Q: What does ML-r²SCAN with HSE06 band edges give for AuGa2 on a diamond(110) substrate (remark: this method failed a lab check)?
A: The n-SBH is 4.2 eV.

Task: estimate the ML-HSE06 on a learned potential's paths result for O migration by the vacancy mechanism in CsK2ScV2O8 in P-3m1 (charge: -2, path: the easiest).
Answer: diffusion barrier 0.6 eV

Q: What does ML-r²SCAN+rVV10 with HSE06 band edges give for Rb2HgO2(001) deposited on rhombohedral Ga2O3(0001)?
A: The valence band discontinuity ΔE_v (positive if higher in Rb2HgO2) is 0.4 eV.

Task: estimate the ML-r²SCAN result for dipotassium selenate in Pnma.
Answer: static dielectric constant ε_0 7

Task: estimate the ML-r²SCAN+rVV10 with HSE06 band edges result for interstitial Se in MgSe in P63mc (remark: further charges may be stable).
Answer: (1+/0) defect level above the top of the valence band 0.7 eV

Q: What does ML-r²SCAN+rVV10 give for Cd3Fe2Al4Te12 in P1?
A: The modulus of rigidity (G) is 15 GPa.

Task: estimate the ML-r²SCAN result for the (30-32) surface of Ba3Pa6Si4O26 in P-62m (from the bulk band edges).
Answer: valence band maximum below the vacuum level 6.6 eV

Task: estimate the ML-r²SCAN result for a Ba2CoSn2O7(101) slab in P-42_1m.
Answer: valence band maximum below the vacuum level 3.7 eV

Task: estimate the ML-r²SCAN result for CoMn2RuN4 in P1.
Answer: estimated E_g 0.0 eV

Q: What does ML-r²SCAN+D3 give for a-Se0.48Si0.33S0.19 (remark: a learned potential made the glass)?
A: The estimated band gap (tail states excluded) is 2.5 eV.

Q: What does ML-r²SCAN give for Ca5MnAs2P2 in P-43n (temperature: 300)?
A: The isotope-pure κ_ph at room temperature, averaged over directions (BTE, r2SCAN) is 2.5 W m⁻¹ K⁻¹.

Q: What does ML-r²SCAN give for TiNb15Co16Al12Si4 in R3m?
A: The estimated E_g is 0.0 eV.

Task: estimate the ML-r²SCAN+rVV10 with HSE06 band edges result for Pt2Te3(0001) on a cubic ZnO(100) substrate (remark: this method failed a lab check).
Answer: n-SBH 1.3 eV

Q: What does ML-r²SCAN give for LaPd3Ga4 in P4/mmm?
A: The bulk modulus is 107 GPa.

Q: What does ML-r²SCAN+U and HSE06 give for ZnGeMo2O6 in R3?
A: The high-frequency relative permittivity is 5.1.

Task: estimate the ML-r²SCAN+rVV10 result for a-S0.52Ge0.19Te0.16In0.13 (remark: a learned potential made the glass).
Answer: Young's modulus E 24 GPa

Task: estimate the ML model of a dielectric-dependent hybrid+SOC result for the SrZrO3/KNbO3 heterojunction grown on Ba0.5Pb0.5TiO3(001) (remark: this method failed a lab check).
Answer: conduction band discontinuity ΔE_c (positive if higher in KNbO3) -2.6 eV

Q: What does ML-r²SCAN+rVV10 give for amorphous Mo57Al35Y8 oxide (remark: a learned potential made the glass)?
A: The volumetric mass density is 4.4 g/cm³.

Q: What does ML-HSE06 give for La4P2O4Se5 in P1?
A: The high-frequency relative permittivity is 5.9.

Task: estimate the ML-r²SCAN result for TiIr on CdZnTe2(001).
Answer: energy per unit interface area 0.8 J/m^2

Task: estimate the ML-r²SCAN+rVV10 result for a MoAlSi2As2(10-10) slab in P6_3mc.
Answer: valence band maximum below the vacuum level 4.9 eV

Q: What does ML-r²SCAN give for rubidium dichloroiodate in R-3m?
A: The bulk modulus is 13 GPa.

Task: estimate the ML-r²SCAN with HSE06 band edges result for a palladium dopant on an indium site (PdIn) in sodium indate in R-3m (remark: further charges may be stable).
Answer: (1+/0) defect level above the top of the valence band 2.1 eV

Task: estimate the ML-HSE06 with spin-orbit coupling where it matters, over all directions result for BaAgScSe2S in P-42_1m.
Answer: electron band mass 0.7 m0

Q: What does ML-r²SCAN give for a neutral Fe vacancy in Ho4Fe2O9 in P21/c (Fe-rich)?
A: The formation energy E_f is 6.6 eV.

Task: estimate the ML-r²SCAN+rVV10 result for BaSrMg20BeSb15 in P-1.
Answer: electron band mass 0.6 m0

Q: What does ML-r²SCAN give for BaLaSi6SnRh5 in P-6m2?
A: The formation energy from the elements is -0.8 eV/atom.

Q: What does an ML model of a learned potential give for a-Mg0.41Al0.32Ta0.18Si0.09O1.52?
A: The volumetric mass density is 4.2 g/cm³.

Task: estimate the ML-HSE06 result for C2ZrS6 in C2/m.
Answer: estimated E_g 1.5 eV

Q: What does ML-r²SCAN give for phosphoryl nitride in Cc?
A: The high-frequency dielectric constant ε_∞ (r2SCAN) is 3.0.

Task: estimate the ML-r²SCAN result for Ba7LaRh3 in Cm.
Answer: estimated E_g 0.0 eV

Q: What does ML-r²SCANh give for Y6SeO12 in R-3?
A: The formation energy from the elements is -3.3 eV/atom.